Neural-network predictions for real and hypothetical materials (not calculations):

ML-r2SCAN run on PdY2In9 (space group R-3m) finished: estimated E_g = 0.0 eV
ML-r2SCAN run on NbVMo3O14 (space group #5) finished: estimated E_g = 2.3 eV
ML-PBEsol run on Ba4NbAl (space group #156) finished: estimated E_g = 0.0 eV
ML-r2SCAN run on BaMnLu2S5 (space group #55) finished: estimated E_g = 1.6 eV
ML-r2SCAN run on VPH2WF8 (space group P21/c) finished: estimated E_g = 1.2 eV
ML-vdW-DF-cx run on LiGe3O6 (space group #146) finished: estimated E_g = 1.2 eV
ML-r2SCAN run on V5Fe4Pt (space group #123) finished: estimated E_g = 0.0 eV
ML-r2SCAN+rVV10 run on C9H11FN6O2 (space group #160) finished: estimated E_g = 4.0 eV
ML-r2SCAN run on CsKCdSn (space group Amm2) finished: estimated E_g = 0.4 eV
ML-r2SCAN run on Ti2AlGe5Pd5Au (space group #225) finished: estimated E_g = 0.0 eV
ML-r2SCAN run on Hf6Fe9CoIr2 (space group #160) finished: estimated E_g = 0.0 eV
ML-r2SCAN+rVV10 run on Y4GaAsSe2 (space group P2/m) finished: estimated E_g = 0.0 eV
ML-r2SCAN run on Na6SrCa2Br12 (space group #9) finished: estimated E_g = 5.1 eV
ML-r2SCANh run on KGaTe2 (space group I4/mcm) finished: estimated E_g = 1.6 eV
ML-r2SCAN run on Be16Si16Sb24As8Pt (space group #115) finished: estimated E_g = 0.1 eV
ML-r2SCAN run on LiSrAgSiS4 (space group I-4) finished: estimated E_g = 2.3 eV